# Output of a DFT surrogate for possibly hypothetical materials (not first-principles results)

Ta7NbGa8Fe8Rh8 [I4/mmm, no. 139]
functional: ML-r2SCAN
daylight through a 10 nm film: 18 %

SrLaZn2 [P4/mmm, no. 123]
functional: ML-r2SCAN
daylight through a 10 nm film: 27 %

La3Ag9As2 [Immm, no. 71]
functional: ML-r2SCAN
daylight through a 10 nm film: 30 %

La2Zn5Al3 [P-4m2, no. 115]
functional: ML-r2SCAN
daylight through a 10 nm film: 19 %